Estimated by a model fitted to DFT

When the (Cl_As + In_Ga) complex in GaAs (gallium arsenide) is calculated with surrogate HSE06 hybrid DFT, the binding energy (positive if they attract) (Cl_As(+2) + In_Ga(0) → Cl_As–In_Ga(+2)) is 0.2 eV. We ran ML-estimated HSE06 hybrid DFT on the (Ca_Al + Li_i) complex in sapphire (alumina) and found that its binding energy (positive if they attract) (Ca_Al(+1) + Li_i(+1) → Ca_Al–Li_i(+2)) is 0.06 eV. We ran ML-predicted HSE06 hybrid DFT on the (P_Zr + F_i) complex in baddeleyite (zirconia) and found that its binding energy (positive if they attract) (between neutral defects) is 3.9 eV. We ran estimated HSE06 hybrid DFT on a pair made of a substitutional N impurity and vanadium in an interstitial position in Si (silicon) and found that its binding energy (positive if they attract) (Fermi level at mid-gap) is 1.91 eV. When the (Be_B + Cl_N) complex in c-boron nitride is calculated with ML-estimated HSE06 hybrid DFT, the binding energy (positive if they attract) (Fermi level at the valence band's top) is 2.11 eV. When the (P_Zr + Sr_Hf) complex in monoclinic ordered Hf0.5Zr0.5O2 (space group Pc) (compositionally ordered alloy) is calculated with estimated HSE06 hybrid DFT, the binding energy (positive if they attract) (P_Zr(-3) + Sr_Hf(-2) → P_Zr–Sr_Hf(-5)) is -0.32 eV. We ran surrogate HSE06 hybrid DFT on the (Li_Ti + Be_i) complex in anatase titanium dioxide (space group I41/amd) and found that its binding energy (positive if they attract) (Li_Ti(-1) + Be_i(+2) → Li_Ti–Be_i(+1)) is 0.73 eV. We ran estimated HSE06 hybrid DFT on the (Al_Ga + Re_Ga) complex in GaN (gallium nitride) and found that its binding energy (positive if they attract) (Al_Ga(0) + Re_Ga(+1) → Al_Ga–Re_Ga(+1)) is 0.01 eV. When the (Ag_Zn + Br_O) complex in ZnO (zinc oxide) is calculated with estimated HSE06 hybrid DFT, the binding energy (positive if they attract) (Ag_Zn(0) + Br_O(+1) → Ag_Zn–Br_O(+1)) is 0.42 eV. When the (Pd_Si + Ti_C) complex in 3C-silicon carbide is calculated with ML-predicted HSE06 hybrid DFT, the binding energy (positive if they attract) (between neutral defects) is 1.7 eV. When Hf on Mg's site next to interstitial Na in MgO (space group Fm-3m) is calculated with ML-estimated HSE06 hybrid DFT, the binding energy (positive if they attract) (Hf_Mg(0) + Na_i(+1) + e⁻ → Hf_Mg–Na_i(0)) is 0.52 eV. When the (F_O + Cu_i) complex in monoclinic hafnium oxide is calculated with estimated HSE06 hybrid DFT, the binding energy (positive if they attract) (between neutral defects) is 1.45 eV.